ML-r2SCAN meta-GGA predicts that monoclinic Hf1 Mg4 N4 (space group P2/m) has a Young's modulus of 155 GPa. ML-r2SCAN meta-GGA gives rhombohedral B8 C1 Ti5 (space group R-3m) a Young's modulus of 568 GPa. ML-r2SCAN+rVV10 gives triclinic C16H18NO3P (space group P-1) a Young's modulus of 13.4 GPa. ML-r2SCAN meta-GGA predicts that orthorhombic F6 Ga1 Pd1 Rb1 (space group Pnma) has a Young's modulus of 56 GPa. ML-r2SCAN+rVV10 predicts that rhombohedral Ba2 Ca2 Nb1 Sb1 Te4 (space group R-3m) has a Young's modulus of 57 GPa. ML-r2SCAN+rVV10 predicts that MnSi2Ge2Se3 (space group I212121) has a Young's modulus of 66 GPa. ML-r2SCAN meta-GGA predicts that hexagonal F1 Hf1 Zr2 (space group P6/mmm) has a Young's modulus of 151 GPa. ML-DFT-LDA predicts that cubic Ge3 La4 (space group I-43d) has a Young's modulus of 82 GPa. ML-r2SCAN meta-GGA predicts that orthorhombic Au1 O1 Zr2 (space group Cmcm) has a Young's modulus of 169 GPa. ML-r2SCAN+rVV10 predicts that monoclinic Ag1 Ga1 Si1 Te3 (space group Cm) has a Young's modulus of 42.6 GPa. ML-DFT (PBEsol) predicts that monoclinic Bi1 Mg2 O12 Pu1 Ta2 (space group P21/c) has a Young's modulus of 174 GPa. ML-r2SCAN meta-GGA predicts that tetragonal Bi1 Gd1 O8 V2 (space group I-4m2) has a Young's modulus of 115 GPa. ML-r2SCAN+rVV10 gives tetragonal Ga1 H4 Na1 O4 (space group P-4m2) a Young's modulus of 41.6 GPa. ML-r2SCAN meta-GGA predicts that orthorhombic Gd1 Ge2 Li1 N4 (space group Pca21) has a Young's modulus of 191 GPa. ML-r2SCAN meta-GGA predicts that Hf18Fe5N12 (space group C2/m) has a Young's modulus of 332 GPa. ML-r2SCAN meta-GGA gives tetragonal Au1 Pt7 Sc4 Si8 (space group P4/nmm) a Young's modulus of 139 GPa. ML-r2SCAN meta-GGA gives Ti7Ta8VC16 (space group P-1) a Young's modulus of 530 GPa. ML-r2SCAN meta-GGA gives cubic Ge32 Rh1 Si31 (space group P-43m) a Young's modulus of 131 GPa. ML-r2SCAN meta-GGA predicts that monoclinic ordered SnSe0.5S0.5 (space group Cm) has a Young's modulus of 35.3 GPa. ML-r2SCAN meta-GGA predicts that triclinic Ca7 Mg4 Sn2 Sr1 (space group P-1) has a Young's modulus of 39.7 GPa. ML-r2SCAN+D3 predicts that orthorhombic Bi7 Nb9 O35 Zr1 (space group Ima2) has a Young's modulus of 159 GPa. ML-r2SCAN meta-GGA gives trigonal Ge5 Si2 Te5 (space group P3m1) a Young's modulus of 53 GPa. ML-r2SCAN meta-GGA predicts that trigonal Ag3 Rb1 S2 (space group P-3m1) has a Young's modulus of 18.9 GPa. ML-r2SCAN meta-GGA predicts that triclinic Ga2 Mg1 N4 Si1 (space group P1) has a Young's modulus of 277 GPa.